Machine-learning estimates, not calculations

[estimated r2SCAN+rVV10] NiAl (110) in contact with lithium niobate-type LiNbO3 (11−20) (remark: this method failed a lab check: a work of adhesion's change between two substrates): work of interfacial separation per unit area = 0.89 J/m2